| Formula | Symmetry | Theory | Result |
|---|---|---|---|
| LiYSiO₄ | Pnma, No. 62 | ML-r²SCAN, quasi-harmonic to first order | r²SCAN orientation-averaged coefficient of linear thermal expansion at 300 K 11.4 10⁻⁶/K |
| FeV₄O₉ | P4/n, No. 85 | ML-r²SCAN+U | αV/3 at 300 K 10.4 10⁻⁶/K |
| Ni₂NbBO₆ | Pnma, No. 62 | ML-r²SCAN, quasi-harmonic to first order | r²SCAN orientation-averaged coefficient of linear thermal expansion at 300 K 6.5 10⁻⁶/K |
| MnAsAg2 | P4/mcc | ML-r²SCAN, quasi-harmonic to first order | r²SCAN orientation-averaged coefficient of linear thermal expansion at 300 K 22.0 10⁻⁶/K |
| Sr₃Ir₄ | I4̄3d, No. 220 | ML-r²SCAN+rVV10, quasi-harmonic to first order | r²SCAN orientation-averaged coefficient of linear thermal expansion at 300 K 9.8 10⁻⁶/K |
| Ga₃Te₂Se₂ | P2₁2₁2₁, No. 19 | ML-r²SCAN+rVV10, quasi-harmonic to first order | r²SCAN orientation-averaged coefficient of linear thermal expansion at 300 K 10.5 10⁻⁶/K |
| HfMnSi | I4/mmm, No. 139 | ML-r2SCAN | αV/3 at 300 K 8.3 10⁻⁶/K |
| CaRuO3 | Pnma | ML-r2SCAN | αV/3 at 300 K 7.8 10⁻⁶/K |